# ML estimates for known or invented materials (not simulated directly)

Calculations on CdSe(000-1) covered by Pt2Ge with ML-r2SCAN with HSE06 band edges (remark: this method failed a lab check) yield a ΦBn of 0.17 eV.

With ML-r2SCAN with HSE06's shift, we obtain for a-Se52Mg34Te14 (remark: a learned potential made the glass; this method failed a lab check) an estimated optical band gap (Tauc) of 1.83 eV.

Calculations on amorphous SiO2/HfO2 with an oxide layer of 50% Ce and 50% Sc with ML-DFT (r2SCAN) (remark: a learned potential made the glass; this method failed a lab check; the HfO2 is largely crystalline) yield a ΔVth of -0.382 V.

Calculations on ZnHf2N in Amm2 with ML-DFT (r2SCAN) yield an enthalpy of formation of -1.08 eV atom⁻¹.

Calculations on Al4La3P4 in C2/m with ML-DFT (r2SCAN) yield an enthalpy of formation of -1.04 eV atom⁻¹.

Calculations on Bi2Cd2DyRbTe7(2-1-12) surface in P-31m with ML-DFT (r2SCAN) yield a surface energy per unit area of 0.27 J/m².

Calculations on V12Si3P(010) surface in Pmmm with ML-DFT (r2SCAN) yield a WF of 4.03 eV.

Calculations on a NiGe(101)/Ti3O(0001) stack with ML-r2SCAN+rVV10 (remark: this method failed a lab check) yield a work of separation (WoS) of 4.24 J/m².

With ML-r2SCAN+rVV10, we obtain for Sn2AlTlF8 in P-1 an electron band mass of 0.87 m0.

With ML-DFT (r2SCAN), we obtain for the a-SiO2/a-HfO2 interface with Al–Nd oxide interlayer (cation ratio 75:25) (remark: a learned potential made the glass; this method failed a lab check; the HfO2 is largely crystalline) a ΔVth of -0.125 V.

Calculations on IrRh2SnGe in P4/nmm with ML-DFT (r2SCAN) yield a bulk elastic modulus of 201 GPa.

Calculations on Cu2Th2Mo3O12 in P1 with ML-hybrid DFT (HSE06) yield an electronic dielectric constant of 6.09.

With ML-DFT (r2SCAN), we obtain for Be and Bi on each other's sites in Bi2BeS4 in P21/c (charge: 0) a formation energy of a close antisite pair of 1.89 eV.

Calculations on Cu2BaGe2O7 in Pnma with ML-DFT (r2SCAN) yield an effective mass of holes of 11.6 m0.

With ML-DFT (r2SCAN), we obtain for ZnMg16La2 in R3m a plasma frequency of 2.80 eV.

With ML-r2SCAN+rVV10 with HSE06 band edges, we obtain for RuP2(010) deposited on BiSe2(100) a valence band offset (RuP2 relative to BiSe2) of -0.60 eV.

With ML-DFT (r2SCAN), we obtain for AlCo2Ge2 in P-3m1 an orientation-averaged linear expansion coefficient α(300 K) of 11.2 10⁻⁶/K.

With ML-r2SCAN+rVV10 with HSE06 band edges, we obtain for Ti(0001) on LiNbO3(11−20) (lithium niobate structure) a ΦBn of 0.69 eV.

With ML-DFT (r2SCAN), we obtain for a dilute solid solution of molybdenum in Sn (tin) in Fm-3m an impurity solution energy relative to its pure element of 2.34 eV.

With ML-HSE06 + SOC, we obtain for the Si1−xSnx (x = 0.0625)/Si1−xGex (x = 0.3125) heterojunction, pseudomorphic on Si0.25Ge0.75(001) (remark: this method failed a lab check) a conduction band offset (Si0.6875Ge0.3125 relative to Si0.9375Sn0.0625) of 0.12 eV.

With ML-DFT (r2SCAN), we obtain for Sn8Be7PtAs16(100) surface in I-4 a WF of 4.92 eV.

With ML-r2SCAN+rVV10, we obtain for a-Te82Ti7S7As4 (remark: a learned potential made the glass) a Young modulus of 20.1 GPa.

With ML-DFT (r2SCAN), we obtain for Zr8ScSrC3N7(113) surface in P2/m a r²SCAN ΔE_ads(H) of -0.36 eV.

With ML-r2SCAN+U, we obtain for Mo15Sm16O48Te(112) surface in P-1 a surface energy per unit area of 1.42 J/m².

Calculations on a Li substitutional on Sr in InYSr2O5 in P2_1 with ML-r2SCAN with HSE06 band edges (remark: further charges may be stable) yield a transition level ε(-1/0) measured from the VBM of 0.94 eV.

With ML-r2SCAN+rVV10, we obtain for Y2Fr3SiAt8 in P1 an estimated electronic band gap of 1.55 eV.

Calculations on GaY6P2Se3(11-3) surface in C2/m with ML-BEEF-vdW, on RPBE's structures yield a H adsorption energy (BEEF-vdW) of -0.15 eV.

Calculations on BaSn18H12O16 in Cmcm with ML-r2SCAN+rVV10 (remark: without LO-TO splitting) yield a highest optical phonon frequency at Γ of 2758 cm^-1.

Calculations on La interstitial migration in NbLa2O5 in Cm (ion charge: 3, path: the easiest) with ML-r2SCAN+rVV10 on a learned potential's paths yield a migration energy of 1.72 eV.

With ML-r2SCAN with hybrid band edges, we obtain for amorphous Sr0.8Ga0.2O1.1 on monolayer WSe2 (remark: a learned potential made the glass; this method failed a lab check) an electron barrier height of 2.46 eV.

Calculations on PtTe2 monolayer on an As(0001) electrode with ML-r2SCAN+rVV10 yield a rigid work of separation of 0.30 J/m².

Calculations on InGaAs2(110) covered by Rh2Sb with ML-DFT (r2SCAN) yield an interface energy of 0.39 J/m².